These calculated values have been blurred a little, so none is exact

We ran approximate HSE on the (La_Hf + Sn_Hf) complex in monoclinic HfO2 in P21/c and found that its pair binding energy for neutral defects (positive if bound) is 0.77 eV.
We ran approximate HSE on La on Hf's site next to La on Hf's site in HfSiO4 in I41/amd and found that its pair binding energy for (La_Hf–La_Hf)• from La_Hf× + La_Hf• (positive if bound) is 0.25 eV.
We ran approximate HSE on the (Li_Ga + V_O) complex in beta-Ga2O3 and found that its pair binding energy for Fermi level at the host's own trapped hole's level (positive if bound) is 0.26 eV.